Crystal & Space group & System & Theory & Remark & Result \\
\hline
K4Ti5O12 & P-3m1 & - & ML-DFT-r2SCAN & - & electronic permittivity 4.57 \\
Mo(110) on WSi2(110) (molybdenum disilicide structure) & - & - & ML-r2SCAN+rVV10 & this method failed a lab check & work of separation 5.01 J/m² \\
YTaO4 & P-1 & - & ML-DFT-r2SCAN & - & static dielectric constant 18.2 \\
a-MgZnSnInOx (Mg:Zn:Sn:In = 46:19:18:17) & - & - & ML-r2SCAN+rVV10 & a learned potential made the glass & density 5.14 g/cm³ \\
a-SiTaHfOx (Si:Ta:Hf = 40:39:21) & - & - & ML-r2SCAN+rVV10 & a learned potential made the glass & formation energy -3.11 eV/atom \\
a-Hf–Ge–Se (26 at.% Hf, 18 at.% Ge and 56 at.% Se) & - & - & ML-r2SCAN with HSE06's shift & a learned potential made the glass; this method failed a lab check & predicted Tauc gap 1.89 eV \\
a-Si–S (28 at.% Si and 72 at.% S) & - & - & ML-r2SCAN+rVV10 & a learned potential made the glass & Young's modulus 11.3 GPa \\
ordered W4Hg0.5Zn0.5 & C2/m & - & ML-DFT-r2SCAN & - & predicted band gap 0.00 eV \\
Fm-3m PtIn2(111) on P-3m1 ZrSe2(0001) & - & - & ML-r2SCAN+rVV10 & this method failed a lab check & work of separation 0.64 J/m² \\
PdY2 & P-3m1 & (01-12) surface & ML-DFT-r2SCAN & - & work function 3.05 eV \\
Ba3YIr2O9 & P4mm & - & ML-DFT-r2SCAN & - & plasma frequency 1.34 eV \\
Al4Ni9Pt3 & P-31m & - & ML-DFT-PBEsol & - & phonon-limited resistivity at 300 K 15.9 μΩ cm \\
rhombohedral RbHoO2(0001) on a tetragonal RuIn3(001) substrate, lattice match 3 & - & - & ML-r2SCAN+rVV10 with HSE06 band edges & 4f levels left out & valence offset (film less substrate) -0.83 eV \\
amorphous Y45Sc40Hf8Zr7 oxynitride with 25% N & - & - & ML-r2SCAN+rVV10 & a learned potential made the glass & formation energy -3.24 eV/atom \\
Ra5Ho8Zn4O21 & I4/m & - & ML-DFT-r2SCAN & without LO-TO splitting & highest zone-center phonon frequency 607 cm-1 \\
AlN(000-1)–YH2 interface & - & - & ML-DFT-r2SCAN & - & interface energy 1.59 J/m² \\
LiTl2MnCl6 & C2/m & - & ML-r2SCAN+U+rVV10 & - & mean electron effective mass 2.8 m_e \\
AgZn2GaSe4 & I-42m & (001) surface, from the bulk band edges & ML-DFT-r2SCAN & - & ionization energy 5.46 eV \\
Ti2VCN2 & R3m & neutral N vacancy (Vac_N), N-rich & ML-DFT-r2SCAN & - & formation energy 2.12 eV \\
GaAs/Zn0.3125Cd0.6875S0.4375Se0.5625, (110) orientation, at the in-plane lattice constant of ZnSe0.9375Te0.0625 & - & - & ML-HSE06 with spin–orbit coupling & this method failed a lab check & hole barrier from the first layer into the second 0.97 eV \\
C16H20O2 & P-1 & - & ML-r2SCAN+U and HSE06 & - & electronic permittivity 2.74 \\
Hg0.5625Zn0.4375Se/In0.25Al0.75As0.6875Sb0.3125 on InP(001) & - & - & ML-HSE06 with spin–orbit coupling & this method failed a lab check & electron barrier from the first layer into the second 1.33 eV \\
cuspidine (Ca4Si2O7F2) & - & Mn replacing Ca (Mn_Ca), in the growth that favours it most & ML-r2SCAN with HSE06 band edges & further charges may be stable & formation energy with Fermi level in mid gap 0.32 eV \\
CaC12 & P6/mmm & - & ML-DFT-PBEsol & - & phonon-limited resistivity at 300 K 7.9 μΩ cm \\